Properties predicted by machine learning for known or invented materials (not simulated directly)

* NiTiMoO6 (space group P2/c): ML-r2SCAN+U predicted band gap E_g 2.42 eV
* BaGaTaO5 (space group C2/c): ML-r2SCAN predicted band gap E_g 4.03 eV